Values estimated by a neural network for materials that may not exist.

Calculations on Mg vacancy in Mg2FCl3 [R-3m] (in the growth that favours it most) with ML-r2SCAN+rVV10 with HSE06 band edges (remark: further charges may be stable) yield a formation energy with Fermi level at valence band top (charge +1) of 4.1 eV.

With ML-r2SCAN with HSE06 band edges, we obtain for Br_S in BiInGa2S6 [#15] (in the growth that favours it most) (remark: further charges may be stable) a formation energy with Fermi level at valence band top (charge +1) of -0.8 eV.

Calculations on Na_i in NaTlTe7W4Se2 [#2] (in the growth that favours it most) with ML-r2SCAN+rVV10 with HSE06 band edges (remark: further charges may be stable) yield a formation energy with Fermi level at valence band top (charge +1) of 0.7 eV.

With ML-r2SCAN with HSE06 band edges, we obtain for Ta_i in Ta2SbS10 [#18] (in the growth that favours it most) (remark: further charges may be stable) a formation energy with Fermi level at valence band top (charge +1) of 2.7 eV.

With ML-r2SCAN+rVV10 with HSE06 band edges, we obtain for S vacancy in Ag3VS4 [P-43m] (in the growth that favours it most) (remark: further charges may be stable) a formation energy with Fermi level at valence band top (charge +1) of 1.9 eV.

Calculations on Si on Al's site in CuAlGeS4 [I-4] (in the growth that favours it most) with ML-r2SCAN with HSE06 band edges (remark: further charges may be stable) yield a formation energy with Fermi level at valence band top (charge +1) of -0.8 eV.

With ML-r2SCAN+rVV10 with HSE06 band edges, we obtain for Sc vacancy in In3ScSb4 [P-43m] (in the growth that favours it most) (remark: further charges may be stable) a formation energy with Fermi level at valence band top (charge +1) of 1.9 eV.

Calculations on La_Hg in HgCd2Se3 [#9] (in the growth that favours it most) with ML-r2SCAN+rVV10 with HSE06 band edges (remark: further charges may be stable) yield a formation energy with Fermi level at valence band top (charge +1) of 0.6 eV.